Surrogate-model predictions

{"compound": "orthorhombic Hf3AlN(001) deposited on cubic TbAs(100)", "method": "surrogate r2SCAN+rVV10", "interfacial work of separation [J m⁻²]": 2.04}